Properties predicted by machine learning for possibly hypothetical materials (not first-principles results).

| formula | space group | case | theory | remark | result |
|---|---|---|---|---|---|
| ZnBHfTiOx glass (Zn:B:Hf:Ti = 58:18:12:12) | - | - | ML-DFT (r2SCAN) | a learned potential made the glass | dielectric constant κ (static) 14 |
| PbHfO3/CaHfO3 on K0.5Na0.5NbO3(001) | - | - | an ML model of a dielectric-dependent hybrid with spin–orbit coupling | this method failed a lab check | conduction band discontinuity ΔE_c (positive if higher in CaHfO3) 2.6 eV |
| C16H24P6O10 | P-1 | - | ML-hybrid DFT (HSE06) | - | estimated band gap 5.5 eV |
| Sr-terminated SrSnO3 (010) with a Rh (001) overlayer | - | - | ML-r2SCAN+rVV10 | this method failed a lab check | work of separation 1.2 J m⁻² |
| Sr2CaGd6O12 | Pnma | - | ML-r2SCAN+U+rVV10 | - | modulus of rigidity 59 GPa |
| amorphous SiO2/HfO2 with an oxide layer of 75% Sc and 25% Po | - | - | ML-DFT (r2SCAN) | a learned potential made the glass; this method failed a lab check; the HfO2 is largely crystalline | ΔV_th -0.56 V |
| Hf2CuAl | P4/mmm | (001) surface plane | ML-DFT (r2SCAN) | - | electron work function 4.3 eV |
| Rb2SnO2 | P-1 | - | an ML model of an optimally tuned hybrid with spin-orbit coupling | - | estimated band gap 3.4 eV |
| Sn-terminated Ti2SnC (0001) with a Pd (111) overlayer | - | - | ML-r2SCAN+rVV10 | this method failed a lab check | work of separation 3.4 J m⁻² |
| SiMgOx glass (Si:Mg = 84:16) | - | - | ML-r2SCAN+rVV10 | a learned potential made the glass | formation energy per atom (E_form) -3.0 eV atom⁻¹ |
| La4V5Si4O22 | P-1 | (01-1) surface plane | ML-r2SCAN+U | - | specific surface energy 1.2 J m⁻² |
| ZnFeAu8 | P4/nmm | - | ML-DFT (r2SCAN) | - | resistivity ρ at 300 K 13 μΩ cm |
| IrO2 (110) contact to ZrNCl monolayer | - | - | ML-r2SCAN+rVV10 with HSE06 band edges | this method failed a lab check | φ_Bn 1.2 eV |
| AgTeAsSe3O3 | R3 | - | ML-DFT (r2SCAN) | - | electronic dielectric constant 6.5 |
| CaP (10-10) (P-62m)/ZnGa2O4 (110) (Fd-3m) stack | - | - | ML-r2SCAN+rVV10 | this method failed a lab check | work of separation 2.1 J m⁻² |
| Mg4Nb3VO13 | C2 | - | ML-hybrid DFT (HSE06) | - | electronic dielectric constant 3.9 |
| Pd4Cu5 | Immm | - | ML-DFT (r2SCAN) | - | formation energy from the elements -0.1 eV atom⁻¹ |
| CsNbCl6 | R-3 | - | ML-DFT (r2SCAN) | - | low-frequency dielectric constant 8 |
| Li4AgV3F12 | P4/m | - | ML-DFT (r2SCAN) | - | formation energy from the elements -3.0 eV atom⁻¹ |
| Ge8Mo11Ir4 | I422 | - | ML-DFT (r2SCAN) | - | formation energy from the elements -0.1 eV atom⁻¹ |
| HfGaOx glass (Hf:Ga = 59:41) | - | - | ML-r2SCAN+rVV10 | a learned potential made the glass | tensile modulus 134 GPa |
| Sm3Ge6N11 | P4bm | (100) surface plane, from the bulk band edges | ML-hybrid DFT (HSE06) | 4f levels left out | E_vac − E_VBM 5.6 eV |
| Al | Fm-3m | dilute Mg solute | ML-DFT (r2SCAN) | - | solution energy relative to the elemental solute 0.3 eV |
| Al-Zr-O-N glass (cation ratio Al:Zr = 86:14, N/(N+O) = 0.86) | - | - | ML-r2SCAN+rVV10 | a learned potential made the glass | ρ 3.5 g/cm³ |
| Ge–Si–Te glass (20 at.% Ge, 42 at.% Si and 38 at.% Te) | - | - | ML-r2SCAN+rVV10 | a learned potential made the glass | formation energy per atom (E_form) 0.1 eV atom⁻¹ |
| Cd0.125Mg0.875Se/In0.9375Al0.0625P interface on a (110) InP substrate | - | - | ML-HSE06 with spin–orbit coupling | this method failed a lab check | conduction band discontinuity ΔE_c (positive if higher in In0.9375Al0.0625P) -0.5 eV |
| C22H26CdN4O6 | C2 | - | ML-r2SCAN+rVV10 | - | modulus of rigidity 6 GPa |
| Sr2LaNaAsBr5 | P-3m1 | - | ML-r2SCAN+rVV10 | - | formation energy from the elements -2.1 eV atom⁻¹ |
| Y2Ni3As | Fmmm | - | ML-DFT (r2SCAN) | - | plasma frequency 2.6 eV |
| Cs2ZnSi | Cmcm | - | ML-DFT (r2SCAN) | - | effective mass of electrons 0.7 m_e |
| LaAu2 | P6/mmm | (10-11) surface plane | ML-r2SCAN+rVV10 | - | electron work function 3.3 eV |
| Pd5TlSe | P4/mmm | (112) surface plane | ML-DFT (r2SCAN) | - | electron work function 4.7 eV |